The numbers that follow are not calculations or measurements: all are machine-learned estimates of what the specified method would give. Some random noise has been added.

The predicted binding energy (positive if they attract) (between neutral defects) for Ni on Ge's site next to O on Ge's site in zinc-blende SiGe (F-43m, an ordered alloy), using ML-predicted HSE06, is 0.6 eV.
At the ML-predicted r2SCAN level, the relaxed work of adhesion for Pb(001) in contact with B-terminated aluminium diboride-structured NbB2(0001) across an interface containing Mg at an areal density of 6.0 nm^-2 (remark: not checked against measurements) is 1.0 J m⁻².
With ML-predicted HSE06, the interstitial trapping energy (energy before capture minus energy after, neutral charge states throughout) for interstitial Ta added to the SbV complex in diamond cubic Si (Fd-3m) is 2.4 eV.
For reference, the ML-predicted r2SCAN impurity-modified work of separation for Ga(010) deposited over C at an areal density of 12.6 nm^-2 on rutile-structured MgF2(110) (remark: not checked against measurements) is about 0.1 J m⁻².
Estimated relaxed interfacial work of separation for rock salt-structured MgO(001) coated with Nb(110), with B impurities at 1.3e15 cm⁻² at the boundary (remark: this method failed a lab check: a work of adhesion's change between two substrates) (ML-predicted r2SCAN+rVV10): 0.5 J m⁻².
For rhombohedral trifluoride-structured AlF3(10-10) coated with Rh(001), with an amount of H equivalent to 1/2 ML at the boundary (remark: this method failed a lab check: a work of adhesion's change between two substrates), the ML-predicted r2SCAN+rVV10 work of separation after relaxation is about 0.3 J m⁻².
The ML-predicted HSE06 result for the trap binding energy (last interstitial only, all species neutral, positive if trapped) of an extra Al atom between lattice sites bound to a vacancy whose nearest neighbours include four Sn in silicon is about 2.62 eV.
